- monoclinic CoBaF5 (P2_1/c), (011) slab, from the bulk band edges: ML-hybrid DFT (HSE06) ionization energy 9.26 eV
- orthorhombic magnesium orthostannate (Mg2SnO4) (Cmmm), (100) slab, from the bulk band edges: ML-hybrid DFT (HSE06) ionization energy 7.36 eV
- monoclinic tantalum pentoxide (Ta2O5) (C2/c), (001) slab, from the bulk band edges: ML-hybrid DFT (HSE06) ionization energy 9.17 eV
- BaAgScSeS2 (Cmcm), (041) surface, from the bulk band edges: ML-hybrid DFT (HSE06) ionization energy 5.24 eV